Learned estimates of DFT results for possibly hypothetical materials

compound & symmetry & system & theory & remark & result \\
\hline
InTa$_2$N$_2$ & Amm2, No. 38 & - & ML-DFT-r2SCAN & - & predicted E$_g$ 0.0 eV \\
SrTeO4 & C2/m & - & ML-r2SCAN+rVV10 & - & effective mass of a hole (m*$_h$) 3 m₀ \\
melt-quenched amorphous magnesium yttrium tantalum oxide (Mg$_{0.48}$Y$_{0.31}$Ta$_{0.21}$O$_{1.47}$) & - & - & ML-DFT-r2SCAN & a learned potential made the glass & formation energy E$_f$ -3.1 eV per atom \\
I4/mmm Y2BiO2(001) on Ima2 Ba2In2O5(100) & - & - & ML-r2SCAN+rVV10 with HSE06 band edges & this method failed a lab check & n-type barrier height 0.1 eV \\
rhombohedral Ni$_3$S$_2$(21$\bar{3}$1)/cubic SrO(100) & - & - & ML-r2SCAN+rVV10 & this method failed a lab check & ideal work of separation 0.8 J m-2 \\
CsBePO4 & Pnma & - & ML-DFT-r2SCAN & - & conduction-band effective mass 0.5 m₀ \\
β-Al$_{1.25}$In$_{0.25}$Ga$_{0.5}$O$_3$/β-Al$_{0.25}$In$_{0.5}$Ga$_{1.25}$O$_3$ on β-AlGaO$_3$(010) & - & - & an ML model of a dielectric-dependent hybrid + spin-orbit coupling & this method failed a lab check & ΔE$_c$ (second layer relative to the first layer) -1.1 eV \\
Os3Ir & Fm-3m & - & ML-DFT-r2SCAN & - & plasma energy ħω_p 9.0 eV \\
PaAgIr$_4$O$_{12}$ & R$\bar{3}$m, No. 166 & - & ML-DFT-r2SCAN & - & predicted E$_g$ 0.0 eV \\
Zr$_3$CuO(001) surface & Cmcm, No. 63 & - & ML-DFT-r2SCAN & - & surface energy γ 1.9 J m-2 \\
CuAu(101)/Li$_2$SiO$_3$(100) & - & - & ML-r2SCAN+rVV10 & this method failed a lab check & ideal work of separation 0.5 J m-2 \\
LaCoPb & P$\bar{6}$2m, No. 189 & - & ML-DFT-r2SCAN & - & predicted E$_g$ 0.0 eV \\
YNi$_3$ & P3m1, No. 156 & neutral $\mathrm{v_{Ni}}$, Ni-rich & ML-DFT-r2SCAN & - & E$_{form}$ 0.8 eV \\
RbTiF4 & Cmcm, No. 63 & - & ML-DFT-HSE06 & - & predicted E$_g$ 3.4 eV \\
KCs$_2$OsBr$_8$ & I4, No. 79 & - & ML-DFT-HSE06 & - & predicted E$_g$ 1.4 eV \\
GaGeAsSe & Cmmm, No. 65 & - & ML-HSEsol & - & predicted E$_g$ 0.9 eV \\